# Learned estimates of DFT results for materials that may not exist

| crystal | space group | functional | electron polaron binding energy [meV] |
|---|---|---|---|
| Tl2Ti2S7 | P-1 | ML-DFT-r2SCAN | 64 |
| BaSnAs2 | I-42d | ML-DFT-r2SCAN | 10 |
| SrIn2Se2Te2 | Cccm | ML-r²SCAN+rVV10 and r²SCAN | 18 |
| ScYS2F2 | P4mm | ML-DFT-r2SCAN | 74 |
| NaRuSiO5 | C2/c | ML-DFT-r2SCAN | 142 |
| KSrSN3 | P-1 | ML-DFT-r2SCAN | 138 |
| GaH3 | Pm-3m | ML-DFT-r2SCAN | 99 |
| LiCeBe2H8 | P-3 | ML-DFT-r2SCAN | 239 |
| Ga5Ag9Se2S10 | I41md | ML-r²SCAN+rVV10 and r²SCAN | 14 |
| K3Nd4Nb2HSO15 | P-1 | ML-DFT-r2SCAN | 344 |
| SrBeZn2In2O7 | P21/c | ML-DFT-r2SCAN | 92 |
| CsNaSi2O5 | P21/c | ML-DFT-r2SCAN | 148 |
| Ag2Zn(CO3)2 | R-3 | ML-DFT-r2SCAN | 121 |
| Li3Mg2TaO6 | C2/m | ML-DFT-r2SCAN | 332 |
| Ba2ZnSn2B2Te6Se4 | P-1 | ML-DFT-r2SCAN | 23 |
| Mg2BeSnS4 | I-42m | ML-DFT-r2SCAN | 53 |